{"formula": "NaNdS2", "sg": "R-3m", "xc": "ML-r²SCAN+rVV10", "remark": "without LO-TO splitting", "top zone-centre optical mode [1/cm]": 267}